| Compound | Space group | Functional | Birefringence at 589 nm |
|---|---|---|---|
| CrCuTePSe6 | C2 | ML-r2SCAN+rVV10 shifted to the HSE06 gap | 0.82 |
| SrGaRuO4 | P-1 | ML-r2SCAN shifted to the HSE06 gap | 0.97 |